Compound & Space group & Functional & Predicted band-gap energy [eV] \\
\hline
Sr₈IrGa₂ & C2/m & ML-DFT-r2SCAN & 0.0 \\